Output of a DFT surrogate.

compound, theory, remark, estimated Tauc gap [eV]
amorphous Ge4Te96, ML-r2SCAN with HSE06's shift, a learned potential made the glass; this method failed a lab check, 0.5
amorphous 51.3CaO·44SiO2·4.7B2O3, ML-r2SCAN with HSE06's shift, a learned potential made the glass; this method failed a lab check, 6.3
amorphous Si56Ti26Ga10K8 oxide, ML-r2SCAN with HSE06's shift, a learned potential made the glass; this method failed a lab check, 4.7
amorphous Sn8Sb7Ge7Se78, ML-r2SCAN with HSE06's shift, a learned potential made the glass; this method failed a lab check, 1.4